Formula	Method	Remark	Electron barrier height [eV]
film of IrGa on Si (001)	ML-r2SCAN with HSE06 band edges	this method failed a lab check	0.64